Machine-learning estimates, not calculations

Calculations on Cmcm CsCuO(110) on top of Fm-3m CaF2(111) with ML-predicted r2SCAN+rVV10 yield an interface separation energy of 0.2 J/m².

With ML-predicted r2SCAN+rVV10, we obtain for P63/mmc Ru(10-10) on P4mm PbTiO3(100) (remark: this method failed a lab check: work of separation) an interface separation energy of 2.14 J/m².

With ML-predicted r2SCAN+rVV10, we obtain for Ibam V6Si5(010) on top of Pm-3m ScPt3(100) an interface separation energy of 4.58 J/m².

With ML-predicted r2SCAN+rVV10, we obtain for R-3m As(0001) on top of Fm-3m K2SnCl6(110) (remark: this method failed a lab check: work of separation) an interface separation energy of 0.21 J/m².

With ML-predicted r2SCAN+rVV10, we obtain for Fm-3m Pd(111) on top of Pm-3m FeCo(110) an interface separation energy of 4.12 J/m².

Calculations on P-3m1 MgBe2N2(0001) on top of F-43m ZnSe(111)B with ML-predicted r2SCAN+rVV10 yield an interface separation energy of 0.6 J/m².

Calculations on I4/m Nb5Te4(100) on top of P6_3/mmc Cr2AlC(0001) with ML-predicted r2SCAN+rVV10 yield an interface separation energy of 1.56 J/m².

Calculations on CoAl(110) on LaAlO3(10−10) (rhombohedral perovskite structure) with ML-predicted r2SCAN+rVV10 (remark: this method failed a lab check: a work of adhesion's change between two substrates) yield a work of interfacial separation per unit area of 1.11 J/m².

Calculations on P42/nmc Nb4O5(100) on I-42d AgInS2(110) with ML-predicted r2SCAN+rVV10 (remark: this method failed a lab check: work of separation) yield an interface separation energy of 2.08 J/m².

With ML-predicted r2SCAN+rVV10, we obtain for I4/mmm TiGa3(001) on top of Pm-3m FeNi3(100) an interface separation energy of 4.72 J/m².

Calculations on I4_1md NbP(101) on top of P2_13 PdGa(111) with ML-predicted r2SCAN+rVV10 yield an interface separation energy of 3.05 J/m².

With ML-predicted r2SCAN+rVV10, we obtain for P6_3/mmc WS2(0001) on top of I-42d CaGeN2(001) an interface separation energy of 0.47 J/m².